Estimates, from a fitted model

The ML-estimated index n of MgClF is 1.55 (room temperature).
The ML-estimated index n of SiH₄ is 1.65 (room temperature).
The ML-estimated index n of N₀.₉₆S₀.₀₄H₃ is 1.56 (room temperature).
The ML-estimated index n of Ba2B2PbO6 [Pccn] is 1.99 (room temperature).